Learned estimates of DFT results for known or invented materials

crystal; symmetry; system; functional; result
Sn₃Hf₅; P6₃/mcm; -; ML-r2SCAN; elastic constant (C33) 235 GPa
Ni₅SiAs; P4/mmm; -; ML-r2SCAN; absorption of a small sphere in water (400 to 700 nm) 19.6 μm²/μm³
Pd₈Sn₂Ga₁₄Mg₇Ca₇; Imm2; -; ML-r2SCAN; elastic constant (C66) 39.1 GPa
WIn₂N₄; Pmma; at 300 K; ML-r2SCAN; tunnelling percent of conductivity 1.3
Hf6Pd2Pt; Immm; -; ML-r2SCAN; interband ε2 (3 eV) 12.9
La7Ba; Fm-3m; -; ML-r2SCAN; hydrostatic bulk modulus 20 GPa
AuBaAs₂; P3̄m1; -; ML-r2SCAN+rVV10; interband ε2 (5 eV) 7.54
CrTa₃As₆O₂₄; R3; -; ML-r2SCAN+U shifted to the HSE06 gap; birefringence at 589 nm 0.0070
PrHgO2Br; P21/m; -; ML-r2SCAN+rVV10; formation energy with spin-orbit coupling -2.14 eV/atom
Sn₃Au₂Sr₃; Cmcm; -; ML-r2SCAN; resistivity times mean free path 28.2 ×10⁻¹⁶ Ω m²
MgSrCaSbAs; Cmc2₁; -; ML-r2SCAN+rVV10 and r2SCAN; hole Frohlich coupling 0.94
AlCuF₆; R3̄; -; ML-r2SCAN; Debye temperature 577 K
CrPd14Bi; P4/mmm; -; ML-r2SCAN; hydrostatic bulk modulus 170 GPa
YTiIrO6; C2/c; -; ML-r2SCAN; electron polaron binding 184 meV
Sn₃H₉ClRh₄O₇; P4/nmm; -; ML-r2SCAN+rVV10 shifted to the HSE06 gap; birefringence at 589 nm 0.117
Ga₃MgZr₂; Cm; -; ML-r2SCAN; reflectance (650 nm) 49.8 %
Zr2PtNiAl2; P-6m2; -; ML-r2SCAN; spin polarisation of current 4 %
LaS(100) on a LaRh(001) substrate, coincidence cell 3; -; -; ML-r2SCAN+rVV10; contact potential -1.30 eV
Cd2TeSe; I-42d; at 300 K; ML-r2SCAN+rVV10; frequency below which heat is carried (50%) 21.0 cm-1
CuMoSc; P4/nmm; -; ML-r2SCAN; wavelength (dip in reflectance) 514 nm
Sc2Cu3Ga5; P-4m2; -; ML-r2SCAN; reflectance (450 nm) 52.3 %
MnK₂Po₂; Ibam; -; ML-r2SCAN+rVV10; electron mass (along c) 0.31 m_e
TaZr₂N; P6₃/mmc; -; ML-r2SCAN; highest plasma frequency 4.20 eV
CrMg₂SrN₄; Pmn2₁; -; ML-r2SCAN; largest clamped film e31f 1.01 C/m²
ScMn4In3C5; I4/mmm; -; ML-r2SCAN; states at Fermi level 0.303 per eV per atom
Ca4PbSe5; I4; -; ML-r2SCAN+rVV10 shifted to the HSE06 gap; refractive index at long wavelengths 2.52
Y₄S₃N₅; P1̄; -; ML-r2SCAN+rVV10 shifted to the HSE06 gap; onset of direct absorption at 1 per μm 1.78 eV
Zr2O; P42/mnm; -; ML-r2SCAN; states at Fermi level 0.400 per eV per atom
InBiPF; P4/nmm; -; ML-r2SCAN; lowest plasmon 11.4 eV
Ag₄Pt₅B; P4/mmm; -; ML-r2SCAN; least unscreened plasma energy over polarisations 5.27 eV
In₁₄TmPo₇Sb; P4mm; -; ML-r2SCAN+rVV10; cohesive energy 2.87 eV/atom